Values estimated by a neural network for known or invented materials:

Re(0001)–ReB2(10−10) interface
functional: ML-r²SCAN+rVV10
remark: this method failed a lab check
work of separation: 5.39 J/m²

Al5 B1 S1 Te6 [I-42m, No. 121]
functional: ML-HSE06 hybrid DFT
estimated band gap: 1.97 eV

Ir1 Mg1 Ta1 Zn1 [F-43m, No. 216]
functional: ML-r2SCAN meta-GGA
mean lattice thermal conductivity with one isotope of each element at 300 K by the Boltzmann equation in r2SCAN: 8.4 W/(m K)

Cu4 Pt1 Sc5 [P4/mmm, No. 123]
functional: ML-r2SCAN meta-GGA
estimated band gap: 0.00 eV

Mg1 Mn6 Nb1 [P4/mmm, No. 123]
functional: ML-r2SCAN meta-GGA
plasma frequency: 3.14 eV

Ca1 La1 Tl2 [Fm-3m, No. 225]
functional: ML-r2SCAN meta-GGA
bulk modulus: 43.1 GPa

a-Ge18Te67Se15 (at.%)
functional: ML-HSE06 hybrid DFT
remark: a learned potential made the glass
estimated gap without tail states: 1.39 eV

stack of two Cr3Se4 monolayers
functional: ML-r²SCAN+rVV10
remark: this method failed a lab check
work of separation: 0.368 J/m²

InxGa1−xAs (x = 0.375)/In0.3125Al0.375Ga0.3125As heterostructure, coherently strained to (001)-oriented InAs
functional: ML-HSE06+SOC
remark: this method failed a lab check
hole barrier from the first layer into the second: 0.17 eV

As2 Ba3 Mg3 P4 Y2 [P63/mmc, No. 194], (10-11)-oriented surface
functional: ML-r²SCAN+rVV10
surface energy: 0.94 J/m²

Ag3 Ga3 S2 Se12 Si4 [I-4, No. 82]
functional: ML-r²SCAN+rVV10
mean electron effective mass: 0.249 electron masses

a-(SiO2)0.755(SrO)0.224(Al2O3)0.02
functional: ML-r²SCAN with HSE06's shift
remark: a learned potential made the glass; this method failed a lab check
estimated Tauc gap: 6.53 eV

PtNb on amorphous ZrO2
functional: ML-r2SCAN meta-GGA
remark: a learned potential made the glass; this method failed a lab check
effective work function: 4.16 eV

film of tetragonal CuInS2(110) on trigonal SiO2(01-11)
functional: ML-r²SCAN+rVV10 with HSE06 band edges
valence offset (film less substrate): 3.42 eV

ordered InSb0.5P0.5 [P-4m2, No. 115], (114)-oriented surface
functional: ML-r2SCAN meta-GGA
ionization potential: 4.98 eV

cubic ErAuSn(100)/Zr3Sb4(100) [Pnma] interface
functional: ML-r²SCAN+rVV10
remark: this method failed a lab check
work of separation: 1.61 J/m²

Ga9 Y3 Zn2 [Immm, No. 71], (114)-oriented surface
functional: ML-r2SCAN meta-GGA
work function: 4.10 eV

Ir1 Sc1 Sn1 [F-43m, No. 216], (110)-oriented surface
functional: ML-r2SCAN meta-GGA
work function: 4.02 eV

(Nb,Gd)O_x-inserted amorphous SiO2/HfO2 (inserted cations: 75% Nb, 25% Gd)
functional: ML-r2SCAN meta-GGA
remark: a learned potential made the glass; this method failed a lab check; the HfO2 is largely crystalline
threshold shift: -0.186 V

Rh3Se8 on top of SiGe(110)
functional: ML-r²SCAN with HSE06 band edges
remark: this method failed a lab check
electron barrier: 0.55 eV

a-(GeO2)0.448(MgO)0.361(Al2O3)0.093(TiO2)0.098
functional: ML-r2SCAN meta-GGA
remark: a learned potential made the glass
formation energy: -2.61 eV/atom

In2 O5 Sn2 [P-4m2, No. 115], (110)-oriented surface
functional: ML-RPBE
adsorption energy of N by RPBE: 1.84 eV

ordered Sn0.5Ge0.5Sb2Te4 [R-3, No. 148]
functional: ML-r2SCAN meta-GGA
electronic permittivity by r2SCAN: 31.5

trigonal SnS2(0001)/cubic TiN(100) interface, fit 2
functional: ML-r²SCAN+rVV10
remark: this method failed a lab check
work of separation: 1.06 J/m²